{"formula": "HfCu3Ga", "sg": "Cmcm", "xc": "ML-r²SCAN", "λ_dip (reflectance) [nm]": 435}